ML estimates for real and hypothetical materials (not calculations):

ML-r2SCAN+rVV10 with HSE06 band edges run on indium copper sulfide InCuS2 (space group Pnma), Au incorporated on the In sublattice (Au_In) (remark: further charges may be stable) finished: transition level above valence band (0/-1) = 0.4 eV
ML-DD-RSH-CAM run on CaMoO4 (calcium molybdate) (space group I41/a), H interstitial (H_i) (remark: further charges may be stable) finished: transition level above valence band (0/-1) = 5.7 eV
ML-r2SCAN with HSE06 band edges run on copper zinc indium sulfide CuZn3InS5 (space group P1), Fe incorporated on the Zn sublattice (Fe_Zn) (remark: further charges may be stable) finished: transition level above valence band (0/-1) = 2.2 eV
ML-r2SCAN with HSE06 band edges run on In2TiO5 (indium titanate) (space group Pnma), Mg incorporated on the In sublattice (Mg_In) (remark: further charges may be stable) finished: transition level above valence band (0/-1) = 1.1 eV
ML-HSE06 run on HfZrO4 (HZO) (space group Cmmm), F incorporated on the O sublattice (F_O) (remark: further charges may be stable) finished: transition level above valence band (0/-1) = 5.2 eV
ML-r2SCAN with HSE06 band edges run on Ba(OH)Br (barium hydroxybromide) (space group Pnma), H vacancy (V_H) (remark: further charges may be stable) finished: transition level above valence band (0/-1) = 2.2 eV
ML-HSE06 run on CuAl3TeS4 (space group P1), Cu on the S site (Cu_S) (remark: further charges may be stable) finished: transition level above valence band (0/-1) = 1.9 eV
ML-r2SCAN+rVV10 with HSE06 band edges run on ZnB2O4 (space group P21/c), F on O's site (remark: further charges may be stable) finished: transition level above valence band (0/-1) = 5.4 eV
ML-r2SCAN+rVV10 with HSE06 band edges run on cadmium barium sulfide CdBaS2 (space group R3m), S on the Ba site (S_Ba) (remark: further charges may be stable) finished: transition level above valence band (0/-1) = 1.6 eV
ML-r2SCAN with HSE06 band edges run on magnesium beryllium selenide MgBeSe2 (space group I-42d), Li incorporated on the Be sublattice (Li_Be) (remark: further charges may be stable) finished: transition level above valence band (0/-1) = 0.8 eV
ML-HSE06 run on As2S3 (arsenic trisulfide) (space group P-1), Ge incorporated on the As sublattice (Ge_As) (remark: further charges may be stable) finished: transition level above valence band (0/-1) = 0.9 eV
ML-r2SCAN+rVV10 with HSE06 band edges run on Rb2AgNbS4 (space group Fddd), Se on Nb's site (remark: further charges may be stable) finished: transition level above valence band (0/-1) = 1.7 eV
ML-r2SCAN with HSE06 band edges run on lapieite (CuNiSbS3), Br incorporated on the S sublattice (Br_S) (remark: further charges may be stable) finished: transition level above valence band (0/-1) = 1.2 eV
ML-r2SCAN with HSE06 band edges run on lithium zinc tin selenide Li2ZnSnSe4 (space group Pmn21), Pr incorporated on the Sn sublattice (Pr_Sn) (remark: further charges may be stable; 4f levels left out) finished: transition level above valence band (0/-1) = 0.6 eV
ML-r2SCAN with HSE06 band edges run on CaHfGaBiO6 (space group P-1), Er on Ca's site (remark: further charges may be stable; 4f levels left out) finished: transition level above valence band (0/-1) = 3.7 eV
ML-r2SCAN+rVV10 with HSE06 band edges run on Mg2TeSe (space group I-42d), As incorporated on the Te sublattice (As_Te) (remark: further charges may be stable) finished: transition level above valence band (0/-1) = 1.2 eV
ML-HSE06 run on CdIn4As4S (space group R3m), Ni incorporated on the In sublattice (Ni_In) (remark: further charges may be stable) finished: transition level above valence band (0/-1) = 0.1 eV
ML-r2SCAN+rVV10 with HSE06 band edges run on TiSnO3 (space group P21/m), interstitial H (remark: further charges may be stable) finished: transition level above valence band (0/-1) = 2.6 eV
ML-HSE06 run on magnesium manganese platinum oxide MgMnPt2O6 (space group Cmmm), Mn on the Mg site (Mn_Mg) (remark: further charges may be stable) finished: transition level above valence band (0/-1) = 2.4 eV
ML-r2SCAN with HSE06 band edges run on PuO2(NO3) (space group Imm2), interstitial O (O_i) (remark: further charges may be stable) finished: transition level above valence band (0/-1) = 2.1 eV
ML-r2SCAN with HSE06 band edges run on Al2GeO4F2 (space group Pnma), S on F's site (remark: further charges may be stable) finished: transition level above valence band (0/-1) = 3.9 eV
ML-r2SCAN+rVV10 with HSE06 band edges run on PdSe2O5 (space group C2/c), Cl incorporated on the O sublattice (Cl_O) (remark: further charges may be stable) finished: transition level above valence band (0/-1) = 2.3 eV
ML-r2SCAN with HSE06 band edges run on magnesium tantalum iridium antimonide MgTa2Ir3Sb3 (space group Cc), Ge incorporated on the Sb sublattice (Ge_Sb) (remark: further charges may be stable) finished: transition level above valence band (0/-1) = 0.0 eV
ML-HSE06 run on strontium calcium phosphide SrCaP2 (space group P-62m), S incorporated on the P sublattice (S_P) (remark: further charges may be stable) finished: transition level above valence band (0/-1) = 0.3 eV
ML-HSE06 run on Ag2HgSiS4 (space group Pmn21), Li incorporated on the Hg sublattice (Li_Hg) (remark: further charges may be stable) finished: transition level above valence band (0/-1) = 0.0 eV
ML-HSE06 run on Ba2GeAs2 (space group P21/c), H interstitial (H_i) (remark: further charges may be stable) finished: transition level above valence band (0/-1) = 0.5 eV
ML-r2SCAN+rVV10 with HSE06 band edges run on sodium scandium aluminum sulfide Na4Sc3AlS8 (space group R-3m), Sc vacancy (V_Sc) (remark: further charges may be stable) finished: transition level above valence band (0/-1) = 0.8 eV
ML-r2SCAN+rVV10 with HSE06 band edges run on Tl2SiS3 (space group P-1), Pb on Tl's site (remark: further charges may be stable) finished: transition level above valence band (0/-1) = 2.3 eV
ML-r2SCAN+rVV10 with HSE06 band edges run on AlSe (aluminum monoselenide) (space group P-6m2), Br incorporated on the Se sublattice (Br_Se) (remark: further charges may be stable) finished: transition level above valence band (0/-1) = 1.7 eV
ML-r2SCAN with HSE06 band edges run on gamma-calcium orthogermanate, Li incorporated on the Ca sublattice (Li_Ca) (remark: further charges may be stable) finished: transition level above valence band (0/-1) = 1.8 eV
ML-r2SCAN with HSE06 band edges run on SrLaMgTaS6 (space group Pc), Au incorporated on the Sr sublattice (Au_Sr) (remark: further charges may be stable) finished: transition level above valence band (0/-1) = 0.8 eV
ML-HSE06 run on MgAl2SiAs4 (space group I-42m), Li incorporated on the Mg sublattice (Li_Mg) (remark: further charges may be stable) finished: transition level above valence band (0/-1) = 0.2 eV